# Estimates from a network trained on simulations for real and hypothetical materials (not calculations)

Pd(001)/La2O3(0001) / ML-r2SCAN+rVV10 with HSE06 band edges / electron barrier: 2.8 eV
Ta(110) on GeO2(0001) (quartz structure) / ML-r2SCAN+rVV10 with HSE06 band edges / electron barrier: 0.7 eV
CoAl(110)/Zr-terminated SrZrO3(010) / ML-r2SCAN+rVV10 with HSE06 band edges / electron barrier: 2.0 eV
Tl(0001) on LaGaO3(010) (orthorhombic perovskite structure) / ML-r2SCAN+rVV10 with HSE06 band edges / electron barrier: 2.6 eV
Ir(111)/B2O3(01−11) / ML-r2SCAN+rVV10 with HSE06 band edges / electron barrier: 4.0 eV
Ga(010)/SnO2(100) / ML-r2SCAN+rVV10 with HSE06 band edges / electron barrier: -0.6 eV
Pt(111)/Ca-terminated CaTiO3(010) / ML-r2SCAN+rVV10 with HSE06 band edges / electron barrier: 1.7 eV
Pt3Sn(111) on Al2O3(11−20) (corundum structure) / ML-r2SCAN+rVV10 with HSE06 band edges / electron barrier: 3.7 eV
Re(0001)/PbF2(110) / ML-r2SCAN+rVV10 with HSE06 band edges / electron barrier: 2.3 eV
Au(001)/KCl(110) / ML-r2SCAN+rVV10 with HSE06 band edges / electron barrier: 3.4 eV
CuPd(110)/corundum-type Al2O3(01−12) / ML-r2SCAN+rVV10 with HSE06 band edges / electron barrier: 4.5 eV
Ga(010)/CaTiO3(001) / ML-r2SCAN+rVV10 with HSE06 band edges / electron barrier: 0.1 eV